Machine-learning estimates, not calculations

We ran ML-DFT (r2SCAN) on vacancy-mediated Ni diffusion on the Ga sublattice in monoclinic gallium sesquioxide (Ga2O3) (space group C2/m, No. 12) (β-phase, charge state -4) and found that its migration barrier is 1.84 eV. When the Be–Be complex (Be_Al–Be_Al) in corundum (aluminum(III) oxide) is calculated with estimated hybrid DFT (HSE06), the complex binding energy ((Be_Al–Be_Al)^-2 formed from Be_Al^-1 + Be_Al^-1, positive means attraction) is -0.5 eV. We ran ML-predicted hybrid DFT (HSE06) on the P–Ag complex (P_Ge–Ag_Ge) in α-quartz germanium(IV) oxide (remark: shallow levels aren't counted) and found that its E(0/-1) - E_VBM is 2.54 eV. When interstitial Ru diffusion in monoclinic zirconium(IV) oxide (ZrO2) (space group P21/c, No. 14) (monoclinic, charge state 0) is calculated with ML-estimated DFT (r2SCAN), the migration barrier is 2.57 eV.